Values estimated by a neural network for real and hypothetical materials (not simulated directly).

When SrMgSi2 [Pnma] is calculated with ML-r²SCAN, the Fermi velocity v$_{F}$ (rms) is 4.48 ×10⁵ m/s.
When ZrCoBN [P4/nmm] is calculated with ML-r²SCAN, the Fermi velocity v$_{F}$ (rms) is 4.03 ×10⁵ m/s.
When tetragonal BiPd$_{2}$Y$_{2}$ [P4/mbm] is calculated with ML-r2SCAN+rVV10, the Fermi velocity v$_{F}$ (rms) is 5.48 ×10⁵ m/s.
When monoclinic Se$_{2}$Cr$_{3}$B$_{4}$ [P2$_{1}$/c] is calculated with ML-r²SCAN, the Fermi velocity v$_{F}$ (rms) is 1.64 ×10⁵ m/s.
We ran ML-r²SCAN on Ti2MnRu [Fm-3m] and found that its Fermi velocity v$_{F}$ (rms) is 4.60 ×10⁵ m/s.
When trigonal Al$_{5}$Zn$_{2}$In$_{4}$ [P3m1] is calculated with ML-r²SCAN, the Fermi velocity v$_{F}$ (rms) is 11.0 ×10⁵ m/s.
We ran ML-r²SCAN on Ta3AlB2 [P63/mmc] and found that its Fermi velocity v$_{F}$ (rms) is 4.98 ×10⁵ m/s.
When SrCaZn [P4/mmm] is calculated with ML-r²SCAN, the Fermi velocity v$_{F}$ (rms) is 5.30 ×10⁵ m/s.